Machine-learning estimates, not calculations

With ML-predicted r²SCAN+rVV10, we obtain for MoN(10-10)/ThOSe(001) (remark: this method failed a lab check: work of separation) an ideal work of separation (W<sub>sep</sub>) of 0.77 J/m2.